Estimates for ideal, clean interfaces

At the ML-predicted r²SCAN+rVV10 level, a Cm ScAl3N4 (010) [wurtzite (11-20)]/R-3c InF3 (01-12) junction shows an ideal work of separation of 2.66 J/m².